Estimates, from a fitted model

Columns: ML-estimated hardness H [GPa]; ML-estimated thermal conductivity [W m⁻¹ K⁻¹]; ML-estimated highest Raman-active frequency [cm⁻¹]; ML-estimated bulk modulus B [gigapascals]; ML-estimated enthalpy of formation ΔH_f [eV/at.]
Pb$_{0.2}$Tl$_{0.8}$ 0.23, 28.7, 81.5, 32.7, -0.02
MoNiC$_2$ 15, 26.8, 830, 272, -0.05
Lu6FeB5C6 13, 13.7, 1134, 150, -0.62
Ti0.93V0.07C 31, 32.1, 657, 247, -0.94
Mn$_{2.66}$Rh$_{2.5}$Ru$_{2.5}$B$_2$ 6.5, 12.7, 478, 230, -0.31
Sr2YNb0.8Sb0.2O6 7.6, 2.32, 792, 140, -3.33
Li$_{1.2}$S$_{0.8}$Y$_5$In$_9$ 2.5, 7.9, 294, 65, -0.66
Yb$_2$Hf 0.72, 5.3, 133, 31.0, -0.02
FeCoMnPt 3.2, 30.2, 258, 175, -0.27
AlV$_{11}$C$_6$ 11, 13.1, 705, 221, -0.53
Ca$_{0.931}$Mg$_{2.061}$Bi$_{0.0068}$P$_{0.0012}$ 2.0, 46.4, 268, 31.6, -0.13
CuPt3 2.1, 60, 211, 246, -0.07
CeZr2O6 10, 4.76, 711, 160, -3.73
YCo$_3$B 9, 14.3, 531, 161, -0.37
CrCoRu 4.1, 24.3, 281, 228, 0.00
Mn$_2$GaB$_2$ 7.1, 11.6, 788, 129, -0.35
MnCrFeNiPd 2.3, 15.8, 268, 132, -0.13
CaLuRbS$_3$ 2.2, 2.43, 302, 47.5, -2.20
Pd$_2$Mn$_{1.66}$Ga$_{0.34}$ 3.6, 35.7, 233, 128, -0.44
Ti$_{0.81}$S$_{0.09}$Mn$_{1.98}$Mo$_{0.12}$ 9, 6.4, 379, 147, -0.30
BaSiNi 3.6, 4.26, 399, 57, -0.54
Rb$_2$Co$_2$Hg$_3$Se$_2$Cl$_8$ 0.8, 0.453, 341, 17.7, -1.08
Nd26Fe8In9 2.7, 0.88, 170, 51, -0.32
As$_2$CdFe$_2$O$_{24}$V$_6$ 5.8, 2.49, 1006, 82, -2.02